crystal & theory & result \\
\hline
Fm-3m KI(100) on Fd-3m Ge(100) & ML-r2SCAN+rVV10 with HSE06 band edges & valence band offset of KI with respect to Ge -2.7 eV \\
cubic magnesium silicide (110)/tetragonal NbBO4(110) heterostructure & ML-r2SCAN+rVV10 with HSE06 band edges & valence band offset of Mg2Si with respect to NbBO4 3.7 eV \\
tetragonal cadmium tin arsenide (110)/cubic carbon(110) heterostructure & ML-r2SCAN+rVV10 with HSE06 band edges & valence band offset of CdSnAs2 with respect to C 0.5 eV \\
tetragonal magnesium fluoride (101)/cubic magnesium orthogermanate (110) heterostructure & ML-r2SCAN+rVV10 with HSE06 band edges & valence band offset of MgF2 with respect to Mg2GeO4 -2.2 eV \\